Estimates for ideal, clean interfaces

Within ML-r2SCAN+rVV10, NiAl(110) in contact with TaB(101) (remark: this method has passed no lab check, and failed one on pairs that react) is found to have a W$_{sep}$ of 3.5 J/m2.

Within ML-r2SCAN+rVV10, face-centered cubic Ag(111) on ε-ZnO$_2$H$_2$(001) (remark: this method failed a lab check: work of separation) is found to have a W$_{sep}$ of 0.8 J/m2.

Within ML-r2SCAN+rVV10, cubic YSb(100) on rhombohedral Ca$_2$Pt$_3$O$_8$(0001) (remark: this method failed a lab check: work of separation) is found to have a W$_{sep}$ of 1.3 J/m2.

Within ML-r2SCAN+rVV10, tetragonal Ti$_4$O$_5$(100) on tetragonal TaP(001) is found to have a W$_{sep}$ of 3.5 J/m2.

tetragonal Mo$_2$N(100) on tetragonal MnAl(201) was studied in ML-r2SCAN+rVV10, where its W$_{sep}$ equals 3.1 J/m2.

Within ML-r2SCAN+rVV10, cubic YPd$_3$(110) on rhombohedral Ni$_3$S$_2$(10$\bar{1}$1) is found to have a W$_{sep}$ of 2.2 J/m2.

hexagonal PtSb(10$\bar{1}$0) on tetragonal Sn(110) was studied in ML-r2SCAN+rVV10, where its W$_{sep}$ equals 1.3 J/m2.

orthorhombic ZrSi(111) on monoclinic TaS$_3$(10$\bar{2}$) was studied in ML-r2SCAN+rVV10, where its W$_{sep}$ equals 1.1 J/m2.

Within ML-r2SCAN+rVV10, Fm-3m Co(111) on Pm-3m HoRh(111) is found to have a W$_{sep}$ of 3.5 J/m2.

Within ML-r2SCAN+rVV10, face-centered cubic Pt(110) on hexagonal HfB$_2$(10$\bar{1}$1) is found to have a W$_{sep}$ of 4.7 J/m2.

Within ML-r2SCAN+rVV10, P63/mmc Sr(10-10) on P4/mmm SrNb4O6(001) is found to have a W$_{sep}$ of 1.9 J/m2.

tetragonal CdSnAs$_2$(101) on cubic PbSe(110) was studied in ML-r2SCAN+rVV10, where its W$_{sep}$ equals 0.6 J/m2.